Estimated by a model fitted to DFT

* rutile (TiO2), nearest-neighbor Sc(Ti)–O(Ti) pair: surrogate HSE06 hybrid DFT binding energy of the complex for (O(Ti)–Sc(Ti))^{1+} from O(Ti)^{2+} + Sc(Ti)^{1-} (> 0 is attractive) 0.46 eV
* 2H-MoS2, nearest-neighbor Fe(i)–P(Mo) pair: ML-HSE06 hybrid DFT binding energy of the complex for (P(Mo)–Fe(i))^{0} from P(Mo)^{1-} + Fe(i)^{1+} (> 0 is attractive) 0.87 eV
* beta-Si3N4, nearest-neighbor V(Si)–Sn(Si) pair: ML-HSE06 hybrid DFT (remark: shallow levels aren't counted) charge-state transition level (3-/4-) referenced to the VBM 3.3 eV
* w-AlN, nearest-neighbor Cr(i)–Sn(Al) pair: surrogate HSE06 hybrid DFT binding energy of the complex for neutral pair from neutral constituents (> 0 is attractive) 1.16 eV
* tetragonal rutile SnO2, nearest-neighbor Sr(Sn)–Ga(Sn) pair: ML-HSE06 hybrid DFT (remark: shallow levels aren't counted) acceptor ionization energy (0/1-) 0.98 eV
* tetragonal SrTiO3 (I4/mcm), Re on Ti's site next to Si on Ti's site: ML-estimated HSE06 hybrid DFT binding energy of the complex for neutral pair from neutral constituents (> 0 is attractive) -0.1 eV
* wurtzite GaN (P63mc, hexagonal), nearest-neighbor Zn(Ga)–Te(N) pair: surrogate HSE06 hybrid DFT (remark: shallow levels aren't counted) charge-state transition level (2+/1+) referenced to the VBM 0.32 eV
* Si (Fd-3m), Ag migration by the vacancy mechanism, diamond-cubic, on Si's site, paired with a vacancy of Si, charge -1: ML-r2SCAN meta-GGA migration barrier 1.85 eV
* 4H-SiC, nearest-neighbor Te(C)–B(Si) pair: ML-HSE06 hybrid DFT (remark: shallow levels aren't counted) charge-state transition level (1+/1-) under the CBM 0.27 eV
* fluorite CaF2, nearest-neighbor Ga(Ca)–As(F) pair: ML-predicted HSE06 hybrid DFT binding energy of the complex for (As(F)–Ga(Ca))^{2+} from As(F)^{1+} + Ga(Ca)^{1+} (> 0 is attractive) 1.16 eV
* rhombohedral LaAlO3, nearest-neighbor Zn(Al)–Zn(Al) pair: estimated HSE06 hybrid DFT binding energy of the complex for (Zn(Al)–Zn(Al))^{2+} from Zn(Al)^{1+} + Zn(Al)^{1+} (> 0 is attractive) 0.34 eV
* cuprite Cu2O, migration of the vanadium interstitial, q=+2: surrogate HSE06 hybrid DFT migration barrier 0.77 eV